Surrogate-model predictions

At the ML-predicted r²SCAN+rVV10 level, Pd7Se2 (10-1) on top of VRh3 (100) shows a separation work of 4.4 J m-2. At the ML-predicted r²SCAN+rVV10 level, YB6 (110) on top of Ba2In2O5 (100) (remark: this method failed a lab check: work of separation) shows a separation work of 2.3 J m-2. According to ML-predicted r²SCAN+rVV10, MnBi (10-10) on top of Sn (100) has a separation work of 1 J m-2. According to ML-predicted r²SCAN+rVV10, Hf2S (0001) on top of Bi (01-12) has a separation work of 2.6 J m-2. At the ML-predicted r²SCAN+rVV10 level, Tc (10-11) on top of Tb2O2Te (103) (remark: this method failed a lab check: work of separation) shows a separation work of 1.9 J m-2. At the ML-predicted r²SCAN+rVV10 level, P63mc ZnO(10-10) on Fm-3m BaS(100) shows a separation work of 0.9 J m-2. According to ML-predicted r²SCAN+rVV10, P63/mmc AuSn(10-10) on Fm-3m Li2S(111) (remark: this method failed a lab check: work of separation) has a separation work of 0.4 J m-2. At the ML-predicted r²SCAN+rVV10 level, TiSi2 (010) (C54 structure) covered by Cu (001) (remark: this method has passed no lab check, and failed one on pairs that react) shows an ideal work of separation (W_sep) of 3.3 J m-2.